Estimates for ideal, clean interfaces

[ML-estimated r2SCAN+rVV10] F-43m silicon carbide (110)/Pm-3m barium zirconate (100) junction: work of interfacial separation = 2.47 J/m2